crystal & symmetry & functional & ωLO,max [cm-1] \\
\hline
monoclinic Hg1 O8 P2 Sr2 & C2/m, #12 & ML-r2SCAN and HSE06 & 1178 \\
monoclinic Ga1 In1 Mg1 S4 & Pc, #7 & ML-r2SCAN meta-GGA & 415 \\
trigonal Al1 Br3 H6 N20 Sr3 & P3, #143 & ML-r2SCAN meta-GGA & 3768 \\
monoclinic Ba1 In6 S9 Te3 Th1 & C2/c, #15 & ML-r2SCAN meta-GGA & 347 \\
triclinic Ca3 N4 O16 Zn3 & P-1, #2 & ML-r2SCAN meta-GGA & 1483 \\
SrCa3Sb2O & Pna21 & ML-r2SCAN meta-GGA & 396 \\
monoclinic Al2 As3 Na3 & P2₁/m, #11 & ML-r2SCAN and r2SCAN+rVV10 & 401 \\
monoclinic Mn1 O8 Sr2 Zr2 & C2/m, #12 & ML-r2SCAN+U and HSE06 & 723 \\
tetragonal Li1 O3 Tl1 Zn2 & P4₂/mnm, #136 & ML-r2SCAN meta-GGA & 650 \\
Bi4O5I2 & P21 & ML-r2SCAN meta-GGA & 632 \\
triclinic O24 Sr2 Ti11 & P1, #1 & ML-r2SCAN meta-GGA & 913 \\
tetragonal Ba1 Ca2 Hg1 P4 Sr1 Zn1 & I-4, #82 & ML-r2SCAN and r2SCAN+rVV10 & 325 \\
orthorhombic Au1 Rb2 Te2 & Immm, #71 & ML-r2SCAN and r2SCAN+rVV10 & 168 \\
Cs2OsSb2 & Cmcm & ML-r2SCAN and r2SCAN+rVV10 & 226 \\
CaCdSnTe3Br2 & P21 & ML-r2SCAN meta-GGA & 232 \\
rhombohedral Ba1 Ga2 O7 Sc2 & R32, #155 & ML-r2SCAN meta-GGA & 854 \\
orthorhombic As1 Bi1 Ca3 & Pmmn, #59 & ML-r2SCAN and r2SCAN+rVV10 & 250 \\
CsBe2(BS3)F2 & R32 & ML-r2SCAN meta-GGA & 1084 \\
orthorhombic As1 Ba2 Mg1 Sb1 & Cmc2₁, #36 & ML-r2SCAN and r2SCAN+rVV10 & 262 \\
triclinic Ba2 Bi3 S18 Sr4 V3 & P-1, #2 & ML-r2SCAN meta-GGA & 504 \\
tetragonal F6 Fr2 Li1 Sc1 & I4/m, #87 & ML-r2SCAN meta-GGA & 517 \\
trigonal Ag2 Mn1 Te2 & P-3m1, #164 & ML-r2SCAN+U and HSE06 & 172 \\
hexagonal Dy1 Se7 V1 Y3 & P6₃, #173 & ML-r2SCAN and HSE06 & 264 \\
triclinic C₁₂H₉Cl₃INO & P-1, #2 & ML-r2SCAN meta-GGA & 3316 \\